Neural-network predictions for possibly hypothetical materials (not first-principles results)

| compound | space group | system | theory | remark | result |
|---|---|---|---|---|---|
| PdAs | Pm-3m | Pd vacancy (v(Pd)) diffusion, path: the easiest | ML-r2SCAN on a learned potential's paths | - | migration barrier 0.54 eV |
| cubic K(111) grown on hexagonal La(0001) | - | - | ML-r2SCAN+rVV10 | this method failed a lab check | work of separation 0.61 J/m² |
| amorphous Ga27.5Bi16.8O34N21.7 | - | - | ML-r2SCAN+rVV10 | a learned potential made the glass | Young's modulus 78 GPa |
| amorphous Ta55Mo32Ge13 oxynitride with 19% N | - | - | ML-r2SCAN with HSE06's shift | a learned potential made the glass; this method failed a lab check | estimated Tauc gap 3.57 eV |
| SrZn5Cu2 | Immm | (010) surface | ML-RPBE | - | adsorption energy of O by RPBE -0.71 eV |
| FeIn4Sc24Cs3Te31 | R3m | - | ML-r2SCAN | - | estimated band gap 0.00 eV |
| Os(10-10) contact to ML Sb2Te3 | - | - | ML-r2SCAN+rVV10 with HSE06 band edges | this method failed a lab check | electron barrier -0.06 eV |
| R-3m Bi3Se4(0001) on Fm-3m ZrO2(111) | - | - | ML-r2SCAN+rVV10 with HSE06 band edges | this method failed a lab check | electron barrier 1.80 eV |
| bilayer NbSi3 | - | - | ML-r2SCAN+rVV10 | this method failed a lab check | work of separation 0.409 J/m² |
| ZnAg4Si2Te7 | C2 | temperature: 300 | ML-r2SCAN | - | mean lattice thermal conductivity with one isotope of each element at 300 K by the Boltzmann equation in r2SCAN 0.65 W/(m K) |
| orthorhombic InPO4(011) with a TiSi2(021) (Cmcm) overlayer | - | - | ML-r2SCAN+rVV10 with HSE06 band edges | this method failed a lab check | electron barrier 1.11 eV |
| Mg3Rh2H12 | P-3 | - | ML-r2SCAN | - | estimated band gap 3.16 eV |
| Y6CSe5 | Ama2 | - | ML-r2SCAN | - | bulk modulus 81 GPa |
| bismuth pyrostannate | P41212 | - | ML-HSE06 | - | electronic permittivity 4.89 |
| Mg2Ti3O8 | C2/m | - | ML-r2SCANh | - | electronic permittivity 4.31 |
| Al-terminated γ-LiAlO2-structured LiAlO2(101)/Pt(001) interface | - | - | ML-r2SCAN+rVV10 with HSE06 band edges | - | electron barrier 3.82 eV |